Surrogate-model predictions

formula	space group	case	method	result
monoclinic HfO2	P21/c	Sn on Hf's site next to interstitial Cr	ML-estimated HSE06	binding energy of the complex ((Sn_Hf-Crᵢ)²⁺ from Sn_Hf⁰ + Crᵢ²⁺, positive = bound) 0.27 eV
4H-SiC	-	F-Li pair (F_C–Liᵢ)	surrogate HSE06	binding energy of the complex ((F_C-Liᵢ)⁰ from F_C⁻ + Liᵢ⁺, positive = bound) 2.2 eV
α-Al2O3	R-3c	Li on Al's site next to Sn on Al's site	estimated HSE06	binding energy of the complex ((Li_Al-Sn_Al)²⁺ from Li_Al⁺ + Sn_Al⁺, positive = bound) 0.02 eV
GaN	-	Ge-Nb pair (Ge_Ga–Nb_Ga)	estimated HSE06	binding energy of the complex ((Ge_Ga-Nb_Ga)²⁺ from Ge_Ga⁺ + Nb_Ga⁺, positive = bound) -0.38 eV
α-quartz SiO₂	-	Al-N pair (Al_Si–N_O)	estimated HSE06	binding energy of the complex ((Al_Si-N_O)³⁺ from Al_Si⁺ + N_O⁺ + h⁺, positive = bound) 3.19 eV